Output of a DFT surrogate (not first-principles results)

ML-r2SCAN+rVV10 run on ZnSe(111)B [F-43m] covered by WN(0001) [P-6m2], coincidence cell 3 (remark: this method failed a lab check) finished: interfacial work of separation = 2.72 J/m2